Learned estimates of DFT results for real and hypothetical materials (not calculations):

Calculations on glassy Hf–Zr–Sc–O–N (16.7 at.% Hf, 15.3 at.% Zr, 3.6 at.% Sc, 54.8 at.% O and 9.7 at.% N) with ML-r²SCAN+rVV10 (remark: a learned potential made the glass) yield a density of 7.4 g/cm³.